Rough figures, taken from calculations and perturbed at random

[approximate HSE06] zinc-blende GaAs in F-43m, Cu on Ga's site next to a vacancy of As (remark: v_As can rearrange into a lower defect): reaction energy gain for Cu_Ga(-2) + v_As(+1) → Cu_Ga–v_As(-1) = 0.95 eV
[approximate HSE06] monoclinic ZrO2 in P21/c, nearest-neighbor pair of substitutional Ta on the Zr sublattice and Al replacing a Zr atom (remark: the host may rearrange around Al_Zr–Ta_Zr(+2); the host may rearrange around Al_Zr(+1)): fixed-charge binding energy (q = +2) = 0.36 eV
[approximate HSE06] h-BN, one N atom in place of a host B atom as a nearest neighbour of N occupying one B site: complex binding energy for total charge +2 = -0.93 eV
[approximate HSE06] monoclinic HfO2, first-neighbour pair formed by N at a site normally held by O and a single C atom replacing O (remark: a level of C_O–N_O may be missing): +2/+1 level, VBM-referenced = 2.79 eV
[approximate HSE06] sinoite (Si2N2O), vacancy of O next to a vacancy of Si (remark: v_O–v_Si(-3) may not be converged; v_Si(-3) may not be converged; v_Si can rearrange into a lower defect): energy released by the reaction v_O(0) + v_Si(-3) → v_O–v_Si(-3) = 2.69 eV
[approximate HSE06] β-Ga2O3 in C2/m, Zn at a Ga site beside a Sn_Ga substitution: binding energy (attraction positive) for Sn_Ga(+1) + Zn_Ga(+1) → Sn_Ga–Zn_Ga(+2) = 0.27 eV
[approximate HSE06] wurtzite AlN, first-neighbour pair formed by a single C atom replacing N and substitutional Si on the Al site: binding energy of the +1 complex = 0.17 eV
[approximate HSE06] α-Ge, As on Ge's site next to a vacancy of Ge: binding energy (positive if they attract) (As_Ge(+1) + v_Ge(-3) → As_Ge–v_Ge(-2)) = 1.29 eV
[approximate HSE06] MgO in Fm-3m, substitutional Ti on the Mg site immediately neighbouring the Ga_Mg substitutional defect: binding energy of the pair in charge state +2 = -0.03 eV
[approximate HSE] 4H-SiC in P63mc, B on Si's site next to vanadium (V, which isn't a vacancy) on Si's site: E_bind (> 0 is attractive) for B_Si (q = -1) + vanadium_Si (q = +1) -> (B_Si-vanadium_Si) (q = 0) = 0.43 eV
[approximate HSE06] wurtzite GaN in P63mc, Mn substituting for Ga next to a N interstitial: charge transition level (+1/0) below the conduction band minimum = 2.1 eV
[approximate HSE06] corundum (Al2O3), nearest-neighbor pair of silicon at an aluminum site and carbon substituting for aluminum: energy of the +1/0 transition below the conduction band bottom = 3.63 eV